Values estimated by a neural network (not first-principles results).

crystal & symmetry & functional & remark & result \\
\hline
Ti$_{3}$Pd$_{5}$/ZnSe (110) contact & - & ML-r2SCAN with HSE06 band edges & this method failed a lab check & E$_{c}$ − E$_{F}$ at the interface 0.73 eV \\
Y$_{37.1}$Al$_{2.6}$Hf$_{2.2}$Zr$_{1.3}$O$_{37.5}$N$_{19.3}$ glass & - & ML-r2SCAN+rVV10 & a learned potential made the glass & formation energy -3.01 eV/atom \\
ordered K$_{4.5}$Rb$_{6.5}$Sb$_{2}$As$_{3}$Au$_{4}$ & P321 & ML-r2SCAN+rVV10 & without LO-TO splitting & highest-frequency Γ mode without LO–TO splitting 215 cm^-1 \\
MnFe2GeO6 & R3 & ML-r2SCAN+U+rVV10 & - & E$_{f}$ -1.83 eV/atom \\
Ca2Au3In & Pmm2 & ML-DFT (r2SCAN) & - & B$_{0}$ 61 GPa \\
Rb$_{2}$KSbSe$_{4}$ & I-4c2 & ML-DFT (r2SCAN) & - & valence-band hole effective mass 1.91 mₑ \\
Ag (001) coating on molybdite-type MoO$_{3}$ (100) & - & ML-r2SCAN+rVV10 with HSE06 band edges & - & E$_{c}$ − E$_{F}$ at the interface 0.41 eV \\
Rh$_{9}$ZnMn$_{2}$ & P4/mmm & ML-DFT (r2SCAN) & - & E$_{f}$ -0.18 eV/atom \\